# ML estimates

When terbium arsenate (100) with a PdCu3(111) overlayer is calculated with ML-r²SCAN+rVV10 with HSE06 band edges (remark: this method failed a lab check; 4f levels left out), the Schottky barrier to the conduction band is 1.8 eV.

We ran ML-r²SCAN+rVV10 with HSE06 band edges on Pnnm PtGe2(101) on Fm-3m CaF2(111) (remark: this method failed a lab check) and found that its Schottky barrier to the conduction band is 3.8 eV.